Machine-learning estimates, not calculations

{"formula": "monoclinic HfO2", "case": "first-neighbour pair formed by substitutional Re on the Hf site and an extra Cu atom between lattice sites", "xc": "ML-estimated HSE06", "remark": "shallow levels aren't counted", "E(0/-1) − E_VBM [eV]": 4.73}